| Crystal | Functional | Remark | Separation work [J/m^2] |
|---|---|---|---|
| bilayer TaS2Br2 | ML-r²SCAN+rVV10 | this method failed a lab check | 0.22 |